Surrogate-model predictions

Crystal  Theory  Remark  Result
monoclinic Cu<sub>2</sub>SiSe<sub>3</sub>(010) with a cubic AlAs(110) overlayer  estimated r2SCAN+rVV10  -  work of separation (WoS) 1.58 J m-2
hexagonal Hf(10-11) with a D0a TaNi<sub>3</sub>(010) overlayer  estimated r2SCAN+rVV10  -  work of separation (WoS) 5.36 J m-2
monoclinic TaSb<sub>2</sub>(20-1) with a FeB-type ZrGe(010) overlayer  estimated r2SCAN+rVV10  -  work of separation (WoS) 1.85 J m-2
cubic ScPt(110) with a tetragonal InBi(001) overlayer  estimated r2SCAN+rVV10  -  work of separation (WoS) 1.13 J m-2
TaN(11-20) [P-62m] with a hexagonal NiAs(10-11) overlayer  estimated r2SCAN+rVV10  -  work of separation (WoS) 1.68 J m-2
bcc V(100) with a L12 Ni<sub>3</sub>Si(100) overlayer  estimated r2SCAN+rVV10  -  work of separation (WoS) 4.95 J m-2
cubic DyH<sub>2</sub>(111) with an orthorhombic Hf<sub>3</sub>AlN(010) overlayer  estimated r2SCAN+rVV10  -  work of separation (WoS) 2.15 J m-2
Nb<sub>2</sub>C(01−12) covered by Pt(001)  estimated r2SCAN+rVV10  this method has passed no lab check, and failed one on pairs that react  interfacial cleavage energy 4.96 J m-2